Surrogate-model predictions

| Crystal | Method | Remark | Work of separation [J/m²] |
|---|---|---|---|
| tetragonal Ti5Te4 (110)/rhombohedral Ga2O3 (01-12) interface | surrogate r²SCAN+rVV10 | this method failed a lab check: work of separation | 1.1 |
| monoclinic MoO2 (010)/fcc Pd (111) interface | surrogate r²SCAN+rVV10 | - | 1.7 |
| Pm-3m Na3OCl(100) on P63/mmc SrCuAs(0001) | surrogate r²SCAN+rVV10 | - | 1.1 |
| hexagonal Pd2Si (10-10)/monoclinic CuAl (11-2) interface | surrogate r²SCAN+rVV10 | - | 3.2 |
| hexagonal TaB2 (0001)/tetragonal NiF2 (101) interface | surrogate r²SCAN+rVV10 | this method failed a lab check: work of separation | 1.6 |
| Pm-3m HoRh(100) on Pm-3m NbO(100) | surrogate r²SCAN+rVV10 | - | 4.2 |
| cubic SrHg (100)/hexagonal NbN (10-10) interface | surrogate r²SCAN+rVV10 | - | 2.2 |
| hexagonal V2AlC (0001)/cubic LaSb (100) interface | surrogate r²SCAN+rVV10 | - | 2.5 |
| Ti (0001) bonded to MoB2 (10−14) (rhombohedral MoB2 structure) | surrogate r²SCAN+rVV10 | this method has passed no lab check, and failed one on pairs that react | 5.4 |
| delafossite PtCoO2 (01-12)/tetragonal MnIr (112) interface | surrogate r²SCAN+rVV10 | - | 2.8 |
| ZrSi2-type HfGe2 (010)/orthorhombic Sr2Sn (001) interface | surrogate r²SCAN+rVV10 | this method failed a lab check: work of separation | 1.5 |
| tetragonal Ta2Ni (211)/tetragonal Ni3P (100) interface | surrogate r²SCAN+rVV10 | - | 4.9 |